Machine-learning estimates, not calculations

surrogate r2SCAN+rVV10 predicts that Fm-3m PrH<sub>2</sub> (111) on top of Immm RbO (011) (remark: this method failed a lab check: work of separation) has an interfacial work of separation of 0.2 J m⁻².